melt-quenched amorphous Si$_{0.65}$Sc$_{0.25}$Ti$_{0.1}$O$_{1.875}$ by ML-HSE06 (remark: a learned potential made the glass) → predicted energy gap including band tails 4.84 eV
cubic Cu3 Ga1 (311) (Fm$\bar{3}$m) by an ML model of the study of adsorption in HSE06 (starting from r2SCAN's structures) → E$_{ad}$ of H using HSE06 -0.21 eV
orthorhombic Fe6 Mn2 Pt1 (Pmm2) by ML-r2SCAN → bulk modulus B 151 GPa
Cu$_3$Au(111) on top of Ta$_3$N$_5$(110) by ML-r2SCAN+rVV10 (remark: this method failed a lab check) → work of interfacial separation per unit area 1.37 J/m^2
tetragonal F10 Ni3 Rb4 (I4/mmm) by ML-r2SCAN, quasi-harmonic to first order → r2SCAN-calculated average linear thermal expansivity at room temperature 22.9 ppm/°C
orthorhombic Ba1 N2 O1 W1 (Pna2$_1$) by ML-r2SCANh (remark: without LO-TO splitting) → highest phonon wavenumber at q = 0 (without LO–TO splitting) 1054 cm^-1
trigonal Bi9 C3 Na2 Sc4 Se12 (P$\bar{3}$m1) by ML-HSE06 → predicted band gap E$_g$ 0.00 eV
HfGe2W3O3 (P1) by ML-r2SCAN → shear modulus G 77 GPa
orthorhombic Cd5 Mg5 Se14 Zn4 (Pna2$_1$) by ML-r2SCAN → effective hole mass 1.22 m0
Ru6AlSi (Pmm2) by ML-PBEsol → resistivity ρ at 300 K 48 uOhm cm
high-temperature monoclinic BiPO$_4$ by ML-r2SCAN → average electron effective mass 1.03 m0
tetragonal N1 Rh4 Y2 Zn2 (I4/mmm) by ML-r2SCAN → bare plasma frequency ω$_{pl}$ 3.81 eV